| Crystal | Method | Remark | εs |
|---|---|---|---|
| non-crystalline Zr15.2Ti13.9Lu13.1O17.9N39.9 | ML-r2SCAN meta-GGA | a learned potential made the glass | 27.0 |
| amorphous Hf70B30 oxide | ML-r2SCAN meta-GGA | a learned potential made the glass | 14.5 |
| amorphous Hf95Fe5 oxide | ML-r2SCAN meta-GGA | a learned potential made the glass | 19.2 |
| amorphous Mg48P31Ta21 oxide | ML-r2SCAN meta-GGA | a learned potential made the glass | 9.3 |